Neural-network predictions for materials that may not exist (not calculations)

| Crystal | Theory | Remark | Work of separation [J/m²] |
|---|---|---|---|
| 2L-GeSe2Br2 | ML-r2SCAN+rVV10 | this method failed a lab check | 0.217 |
| 2L-InSBr | ML-r2SCAN+rVV10 | this method failed a lab check | 0.204 |
| 2L-CdTe | ML-r2SCAN+rVV10 | this method failed a lab check | 0.273 |
| bilayer V2NbS4 | ML-r2SCAN+rVV10 | this method failed a lab check | 0.371 |
| 2L-CoCl3 | ML-r2SCAN+rVV10 | this method failed a lab check | 0.208 |
| 2L-BiTe2O5(OH) | ML-r2SCAN+rVV10 | this method failed a lab check | 0.411 |
| 2L-AsS2 | ML-r2SCAN+rVV10 | this method failed a lab check | 0.286 |
| 2L-CrSe2 | ML-r2SCAN+rVV10 | this method failed a lab check | 0.441 |
| 2L-LuTeCl | ML-r2SCAN+rVV10 | this method failed a lab check | 0.237 |
| bilayer PdAsTe | ML-r2SCAN+rVV10 | this method failed a lab check | 0.534 |
| 2L-ZrI2 | ML-r2SCAN+rVV10 | this method failed a lab check | 0.250 |
| 2L-CrSBr | ML-r2SCAN+rVV10 | this method failed a lab check | 0.239 |